Ni alloyed with P (T = 500 K) / ML-r2SCAN / intergranular segregation free energy -1.06 eV
Hg in Au at 550 K / ML-r2SCAN / intergranular segregation free energy -0.27 eV
Rh alloyed with V (T = 700 K) / ML-r2SCAN / intergranular segregation free energy -0.12 eV
Pt alloyed with Tc (T = 550 K) / ML-r2SCAN / intergranular segregation free energy 0.01 eV
Ni alloyed with P (T = 850 K) / ML-r2SCAN / intergranular segregation free energy -1.01 eV
Ni alloyed with O (T = 850 K) / ML-r2SCAN / intergranular segregation free energy -1.27 eV
Pd alloyed with B (T = 650 K) / ML-r2SCAN / intergranular segregation free energy -0.32 eV
P in Co at 600 K / ML-r2SCAN / intergranular segregation free energy -0.87 eV